* GaIn₄La₂Si₃ [P4̄m2]: ML-r2SCAN hydrostatic bulk modulus 63 GPa